All results below come from a machine-learned surrogate that estimates what the named method would give; none is a calculation or measurement. Some random noise has been added.

System: a substitutional platinum impurity neighboring a substitutional zirconium impurity (Pt_Ge–Zr_Ge) in diamond-cubic germanium; functional: surrogate HSE06; pairing energy (neutral defects, positive = bound): about 1.28 eV.
If surrogate HSE06 is used for the Br_{O}-Mo_{Al} associate in alpha-Al₂O₃, the resulting complex binding energy (neutral defects, positive if bound) is 0.78 eV.
We report the surrogate HSE06 binding energy E_b for neutral defects (positive means attraction) for the complex formed by an Y-on-Sc substitution and Ti at an interstitial site in C-type Sc2O3 as 0.7 eV.
The surrogate HSE06 data give the binding energy of the complex (energy released on pairing) for neutral pair from neutral constituents for Fe_i–Al_W in 2H-tungsten(IV) sulfide (P6_3/mmc, hexagonal) as about 1.75 eV.
Next is an overlayer of Cu(111) on Pd2Si(10-11) (Fe2P type) with 5.9e14 atoms/cm² of S at the buried interface (remark: this method has passed no lab check, and failed one on pairs that react), where surrogate r2SCAN+rVV10 puts the relaxed work of adhesion at about 1.5 J m⁻².
Using surrogate HSE06, we find that the binding energy Eb (neutral pair from neutral constituents, positive if bound) for a nearest-neighbor Sc_i–Mg_B pair in h-boron nitride (#194) is 7.05 eV.
For a single In2Be2V defect in diamond-cubic Ge (Fd-3m), the cluster binding energy (isolated neutral vacancy and dopants minus the neutral cluster) at the surrogate HSE06 level of theory is 3.2 eV.
The surrogate HSE06 prediction for the binding energy of the complex (energy cost of separating the pair) for neutral defects of In on Ge's site next to N on Ge's site in diamond-cubic Ge (Fd-3m) is about 1.89 eV.
For the work of adhesion (energy per area to part the interface into relaxed surfaces, leaving the impurity where the energy is lower) of the Pb(111)/Ti-terminated Ti2AlC(0001) (211 MAX type) interface with a sheet density of 1.1e15 Cl atoms per cm² (remark: this method has passed no lab check, and failed one on pairs that react), surrogate r2SCAN+rVV10 yields 0.54 J m⁻².
In the case of the Mg(0001)/Mo2C(111) (ζ-Fe2N type) junction incorporating H at 3.1 atoms per nm² (remark: not checked against measurements), the work of separation from surrogate r2SCAN is about 2.1 J m⁻².
The surrogate HSE06 result for the defect-defect binding energy of one F atom adsorbed on the sheet and one Mn atom adsorbed on the sheet on neighbouring sites in single-layer MoSe2 (remark: all defects neutral) is 3.0 eV.
For the Cr(110)/NbN(110) (rock salt type) boundary decorated with S at a dose of 1.0e15 cm^-2 (remark: not checked against measurements), surrogate r2SCAN gives the impurity-modified work of separation as 1.5 J m⁻².
For the binding energy (positive if they attract) (between neutral defects) for C at an interstitial site next to C at an interstitial site in monoclinic HfO2 (P2_1/c), the surrogate HSE06 value is 2.0 eV.
Surrogate r2SCAN puts the segregation energy per atom (most stable interface position minus a position inside the semiconductor) for interstitial C at the interface of Si(100) with an overlayer of ZrAg (remark: an idealized interface) at -3.9 eV.
The surrogate r2SCAN number for the relaxed film-substrate work of separation of Al(001) bonded to MgO(001) (rock salt type) with 10.1 atoms/nm² of S in between (remark: not checked against measurements) is about 0.0 J m⁻².
With exchange and correlation described by surrogate HSE06, the binding energy for neutral pair from neutral constituents (isolated defects minus complex) for C on Ge's site next to S on Ge's site in zinc-blende SiGe (F-43m, an ordered alloy) is about 0.48 eV.
In the surrogate r2SCAN description of SiO2(0001) (quartz structure) coated with W(110), with 9.7 atoms of S per square nanometre at the boundary (remark: not checked against measurements), the relaxed work of separation is 0.1 J m⁻².
